ZnBeO₂ [P4̄m2], at a temperature of 300 K by ML-DFT (r2SCAN) -> frequency at 50% cumulative lattice thermal conductivity 105 cm-1
TlAgCd₂Se₄ [Pmn2₁], at a temperature of 300 K by ML-r2SCAN+rVV10 -> frequency at 50% cumulative lattice thermal conductivity 18.7 cm-1
Pb₃CdS₄ [R3̄m], at a temperature of 300 K by ML-DFT (r2SCAN) -> frequency at 50% cumulative lattice thermal conductivity 42.2 cm-1
Cd₄Be₃Si₃O₁₂Se [P4̄3n], at a temperature of 300 K by ML-DFT (r2SCAN) -> frequency at 50% cumulative lattice thermal conductivity 37.9 cm-1
Ra₇ZrPt₇S₁₇ [P4/m], at a temperature of 300 K by ML-r2SCAN+rVV10 -> frequency at 50% cumulative lattice thermal conductivity 30.5 cm-1
LaAl₃(BO₃)₄ [R32], at a temperature of 300 K by ML-r2SCAN+U -> frequency at 50% cumulative lattice thermal conductivity 112 cm-1
Ba3CuPtO6 [C2/c], at 300 K by ML-DFT (r2SCAN) -> frequency at 50% cumulative lattice thermal conductivity 49.9 cm-1
ordered Cr₂Se₀.₅S₂.₅ [P1], at a temperature of 300 K by ML-r2SCAN+rVV10 -> frequency at 50% cumulative lattice thermal conductivity 66.0 cm-1
PdIn₂O₄ [P2₁/c], at a temperature of 300 K by ML-r2SCAN+rVV10 -> frequency at 50% cumulative lattice thermal conductivity 57.4 cm-1
Ag2CuP2O7 [C2/c], at 300 K by ML-DFT (r2SCAN) -> frequency at 50% cumulative lattice thermal conductivity 47.4 cm-1
BaCaAg2P2 [P-3m1], at 300 K by ML-DFT (r2SCAN) -> frequency at 50% cumulative lattice thermal conductivity 54.6 cm-1
BaSe₂ [I4/mcm], at a temperature of 300 K by ML-r2SCAN+rVV10 -> frequency at 50% cumulative lattice thermal conductivity 43.6 cm-1
Ti(CN₂)₂ [Pbcn], at a temperature of 300 K by ML-DFT (r2SCAN) -> frequency at 50% cumulative lattice thermal conductivity 72.9 cm-1
YNaTe₂O₈ [F4̄3m], at a temperature of 300 K by ML-DFT (r2SCAN) -> frequency at 50% cumulative lattice thermal conductivity 66.2 cm-1
BiSI [Pnma], at 300 K by ML-r2SCAN+rVV10 -> frequency at 50% cumulative lattice thermal conductivity 30.9 cm-1
Ba₆Hf₅S₁₆ [I4/mmm], at a temperature of 300 K by ML-r2SCAN+rVV10 -> frequency at 50% cumulative lattice thermal conductivity 64.8 cm-1
Ag2CdSiTe4 [I-42m], at 300 K by ML-r2SCAN+rVV10 -> frequency at 50% cumulative lattice thermal conductivity 22.7 cm-1
RbYbP₄O₁₂ [P2₁/c], at a temperature of 300 K by ML-DFT (r2SCAN) -> frequency at 50% cumulative lattice thermal conductivity 45.0 cm-1
Ba₃Y₂(CO₃)₅F₂ [C2/m], at a temperature of 300 K by ML-DFT (r2SCAN) -> frequency at 50% cumulative lattice thermal conductivity 44.8 cm-1
Tl₂As₄O₉ [P6₃/m], at a temperature of 300 K by ML-DFT (r2SCAN) -> frequency at 50% cumulative lattice thermal conductivity 45.2 cm-1
Sr₂Bi₂O₂S₃ [C2/m], at a temperature of 300 K by ML-r2SCAN+rVV10 -> frequency at 50% cumulative lattice thermal conductivity 44.9 cm-1
ZnAl₄As₄Se [R3m], at a temperature of 300 K by ML-DFT (r2SCAN) -> frequency at 50% cumulative lattice thermal conductivity 68.6 cm-1
CeAl₃(GaO₃)₄ [R32], at a temperature of 300 K by ML-r2SCAN+U -> frequency at 50% cumulative lattice thermal conductivity 79.8 cm-1
Ca4Al6O12Te [I-43m], at 300 K by ML-DFT (r2SCAN) -> frequency at 50% cumulative lattice thermal conductivity 88.5 cm-1